Properties predicted by machine learning for real and hypothetical materials

According to ML-r²SCAN, TiCaC (space group P6_3/mmc) has a cohesive energy Ec of 5.13 eV atom⁻¹. According to ML-r²SCAN, Ag3LaRu2S6O24 (space group P-1) has a cohesive energy Ec of 4.46 eV atom⁻¹. According to ML-r2SCAN+rVV10, SnSrSiS4 (space group P2_1/m) has a cohesive energy Ec of 4.41 eV atom⁻¹. At the ML-r2SCAN+rVV10 level, Sb4GaAs5 (space group I-4m2) shows a cohesive energy Ec of 2.98 eV atom⁻¹. At the ML-r²SCAN level, Sn4CuIn11La5 (space group Cmce) shows a cohesive energy Ec of 3.53 eV atom⁻¹. According to ML-r²SCAN, SnPtZr (space group P-62m) has a cohesive energy Ec of 5.77 eV atom⁻¹. At the ML-r2SCAN+rVV10 level, Bi2RbBr7 (space group P-1) shows a cohesive energy Ec of 2.70 eV atom⁻¹. At the ML-r²SCAN level, InTlF4 (space group P2_1/m) shows a cohesive energy Ec of 3.85 eV atom⁻¹. According to ML-r²SCAN, In3Mg2N2 (space group Cmcm) has a cohesive energy Ec of 3.21 eV atom⁻¹. According to ML-r2SCAN+rVV10, C13H13FN2OS (space group P-1) has a cohesive energy Ec of 4.91 eV atom⁻¹. According to ML-r²SCAN, AuNa5 (space group P-62m) has a cohesive energy Ec of 1.67 eV atom⁻¹. According to ML-r²SCAN, Fe5WGe2 (space group P-4m2) has a cohesive energy Ec of 4.85 eV atom⁻¹.